A fitted model's guesses (not simulated directly)

When Te_Se in Ge₂CdSnTe₃Se in Cm (in the growth that favours it most) is calculated with ML-r2SCAN+rVV10 with HSE06 band edges (remark: further charges may be stable), the formation energy for EF in the middle of the band gap is -0.06 eV. When Ag vacancy in CaScAgTe3 in P21/m (in the growth that favours it most) is calculated with ML-r2SCAN+rVV10 with HSE06 band edges (remark: further charges may be stable), the formation energy for EF in the middle of the band gap is 0.07 eV. When Va_O in V₆Ca₃O₁₁ in P3̄m1 (in the growth that favours it most) is calculated with ML-r2SCAN with HSE06 band edges (remark: further charges may be stable), the formation energy for EF in the middle of the band gap is 1.21 eV. We ran ML-r2SCAN with HSE06 band edges on V_Ta in TaLiS₃ in Cmcm (in the growth that favours it most) (remark: further charges may be stable) and found that its formation energy for EF in the middle of the band gap is 2.62 eV. We ran ML-r2SCAN with HSE06 band edges on Hᵢ in Al₂Ag₂SeS₃ in C2 (in the growth that favours it most) (remark: further charges may be stable) and found that its formation energy for EF in the middle of the band gap is 1.67 eV. We ran an ML model of the study of a defect (r2SCAN, against HSE06's band edges) on interstitial H in CdZn3Se4 in P-43m (remark: further charges may be stable) and found that its defect formation enthalpy at mid-gap EF under the growth conditions most favourable to the defect is 1.76 eV. We ran ML-r2SCAN with HSE06 band edges on Hf_Rb in RhRb₄O₄ in I4/m (in the growth that favours it most) (remark: further charges may be stable) and found that its formation energy for EF in the middle of the band gap is 3.40 eV. We ran ML-r2SCAN with HSE06 band edges on N_Te in CdCu₂SiTe₂S₂ in Fmm2 (in the growth that favours it most) (remark: further charges may be stable) and found that its formation energy for EF in the middle of the band gap is 2.62 eV.